Estimates, from a fitted model

Columns: ML-estimated band gap [eV]; ML-estimated rigidity modulus [GPa]; ML-estimated thermal conductivity [W/(m K)]; ML-estimated volume per atom [Å³ per atom]; ML-estimated melting point [kelvin]
Nd3BS3O3: 2.5, 43.5, 2.2, 17.70, 1790
NiSe0.02S1.98: 0.44, 57, 5.9, 15.39, 1238
Zn0.95Cd0.05Te (F-43m): 2.2, 22.6, 6.5, 28.3, 1444
Na2.82Li0.18WClO4: 5.0, 18.7, 1.6, 16.60, 1059
Ru2Tl2O7: 0.41, 72, 3.8, 11.98, 1397
FeCl0.8Br1.2: 3.7, 12.0, 2.1, 24.2, 869
SnCdRb2Se3O: 2.3, 11.9, 0.66, 29.1, 1016
RuK2O3: 0.68, 20.6, 2.4, 16.46, 1157